- WSSe monolayer (Se side down) on an Al(111) electrode: ML-r²SCAN+rVV10 with HSE06 band edges (remark: this method failed a lab check) Ec − EF at the interface 0.87 eV
- monolayer GeS on VTe2: ML-r²SCAN+rVV10 with HSE06 band edges (remark: this method failed a lab check) Ec − EF at the interface 1.67 eV
- BiOCl monolayer on a TiC(100) electrode: ML-r²SCAN+rVV10 with HSE06 band edges (remark: this method failed a lab check) Ec − EF at the interface -0.08 eV
- α-In2Se3 monolayer (octahedral In down) on a Co(10-10) electrode: ML-r²SCAN+rVV10 with HSE06 band edges (remark: this method failed a lab check) Ec − EF at the interface -0.16 eV
- BiOI monolayer on a Cd(0001) electrode: ML-r²SCAN+rVV10 with HSE06 band edges (remark: this method failed a lab check) Ec − EF at the interface -0.49 eV
- WSSe monolayer (Se side down) on an Ag(110) electrode: ML-r²SCAN+rVV10 with HSE06 band edges (remark: this method failed a lab check) Ec − EF at the interface 0.64 eV
- antimonene monolayer on a PtTe electrode: ML-r²SCAN+rVV10 with HSE06 band edges (remark: this method failed a lab check) Ec − EF at the interface 1.11 eV
- monolayer HfS2 on Pb(100): ML-r²SCAN+rVV10 with HSE06 band edges (remark: this method failed a lab check) Ec − EF at the interface 0.26 eV
- h-BN monolayer on a Fe(110) electrode: ML-r²SCAN+rVV10 with HSE06 band edges (remark: this method failed a lab check) Ec − EF at the interface 2.20 eV
- monolayer WSi2N4 on IrO2(110): ML-r²SCAN+rVV10 with HSE06 band edges (remark: this method failed a lab check) Ec − EF at the interface 2.16 eV
- BiOI monolayer on a VS2 electrode: ML-r²SCAN+rVV10 with HSE06 band edges (remark: this method failed a lab check) Ec − EF at the interface 0.79 eV
- BiOBr monolayer on a Td-WTe2 electrode: ML-r²SCAN+rVV10 with HSE06 band edges (remark: this method failed a lab check) Ec − EF at the interface -0.16 eV
- monolayer MoSi2N4 on NiSi2(110): ML-r²SCAN+rVV10 with HSE06 band edges (remark: this method failed a lab check) Ec − EF at the interface 0.93 eV
- SnSe monolayer on a Nb2CS2 electrode: ML-r²SCAN+rVV10 with HSE06 band edges (remark: this method failed a lab check) Ec − EF at the interface 1.57 eV
- Bi2Te3 monolayer on a Pb(100) electrode: ML-r²SCAN+rVV10 with HSE06 band edges (remark: this method failed a lab check) Ec − EF at the interface -0.73 eV
- monolayer MoTe2 on AuAl2(111): ML-r²SCAN+rVV10 with HSE06 band edges (remark: this method failed a lab check) Ec − EF at the interface 0.54 eV
- WS2 monolayer on a Ti3C2Cl2 electrode: ML-r²SCAN+rVV10 with HSE06 band edges (remark: this method failed a lab check) Ec − EF at the interface 0.83 eV
- α-In2Se3 monolayer (octahedral In down) on a Cd(10-10) electrode: ML-r²SCAN+rVV10 with HSE06 band edges (remark: this method failed a lab check) Ec − EF at the interface -0.53 eV
- SnO monolayer on a Pt(111) electrode: ML-r²SCAN+rVV10 with HSE06 band edges (remark: this method failed a lab check) Ec − EF at the interface 1.79 eV
- PtS2 monolayer on an As(01-12) electrode: ML-r²SCAN+rVV10 with HSE06 band edges (remark: this method failed a lab check) Ec − EF at the interface 0.59 eV
- monolayer WSi2N4 on TiSe2: ML-r²SCAN+rVV10 with HSE06 band edges (remark: this method failed a lab check) Ec − EF at the interface 2.32 eV
- WS2 monolayer on a MoSi2(110) electrode: ML-r²SCAN+rVV10 with HSE06 band edges (remark: this method failed a lab check) Ec − EF at the interface 0.47 eV
- monolayer InSe on Sc(0001): ML-r²SCAN+rVV10 with HSE06 band edges (remark: this method failed a lab check) Ec − EF at the interface 0.91 eV
- monolayer Sb2Te3 on CoSi2(111): ML-r²SCAN+rVV10 with HSE06 band edges (remark: this method failed a lab check) Ec − EF at the interface -0.03 eV